compound & functional & interfacial energy per unit area (γ$_{int}$) [J/m^2] \\
\hline
NiGa on top of 4H-SiC(0001) & ML-r²SCAN & 1.63 \\
HfGe on AlGaN2(10-10) & ML-r²SCAN & 0.72 \\
TaGe$_{2}$ on top of In$_{2}$AsP(001) & ML-r²SCAN & 1.10 \\
Nb3Os on AlGaN2(10-10) & ML-r²SCAN & 1.35 \\
IrO$_{2}$ on top of CdS(10$\bar{1}$0) & ML-r²SCAN & 0.26 \\
Pt$_{5}$Ga$_{3}$ on top of c-BN(110) & ML-r²SCAN & 3.56 \\
Ir on InAlAs2(001) & ML-r²SCAN & 0.85 \\
ZrPt$_{3}$ on top of AlN(10$\bar{1}$0) & ML-r²SCAN & 2.05 \\
CaBi$_{2}$ on top of H-terminated diamond(111) & ML-r²SCAN & -0.80 \\
TaNi$_{2}$Ga on top of InGaAs$_{2}$(001) & ML-r²SCAN & 0.86 \\
Ru on top of 6H-SiC(000$\bar{1}$) & ML-r²SCAN & 1.38 \\
HfZn2 on AlGaAs2(001) & ML-r²SCAN & 0.41 \\
CaSi on top of c-BN(110) & ML-r²SCAN & 2.93 \\
Os on top of F-terminated diamond(110) & ML-r²SCAN & -1.11 \\
Mg2Au on ZnO(000-1) & ML-r²SCAN & -2.82 \\
ScIn3 on SiGe(110) & ML-r²SCAN & 0.59 \\
LaPd$_{5}$ on top of Si(111), with As segregated at the interface & ML-r²SCAN & -1.01 \\
Mo$_{8}$P$_{5}$ on top of Si(001) & ML-r²SCAN & 1.26 \\
Sn$_{4}$As$_{3}$ on top of H-terminated diamond(111) & ML-r²SCAN & -0.51 \\
NiGa on top of ZnO(0001) & ML-r²SCAN & 1.14 \\
WC on top of AlGaAs$_{2}$(001) & ML-r²SCAN & 2.68 \\
ZrB$_{2}$ on top of ZnTe(110) & ML-r²SCAN & 1.73 \\
TaPd$_{3}$ on top of Si(110) & ML-r²SCAN & 0.07 \\
Rh$_{2}$Si on top of AlGaAs$_{2}$(110) & ML-r²SCAN & 0.85 \\
LaB$_{6}$ on top of AlGaN$_{2}$(0001) & ML-r²SCAN & 1.69 \\
Hf$_{2}$Ni on top of InAs(110) & ML-r²SCAN & -0.11 \\
PtSn$_{4}$ on top of SiGe(110) & ML-r²SCAN & 0.67 \\
Ca$_{5}$Ag$_{3}$ on top of Si(001) & ML-r²SCAN & -0.15 \\
Zr3Au on ZnO(0001) & ML-r²SCAN & -4.96 \\
Hf$_{5}$Si$_{3}$ on top of Si(001), with Se segregated at the interface & ML-r²SCAN & 0.80 \\
YPt$_{3}$ on top of In$_{2}$AsP(001) & ML-r²SCAN & 0.19 \\
FeCo2Si on ZnTe(110) & ML-r²SCAN & 2.29 \\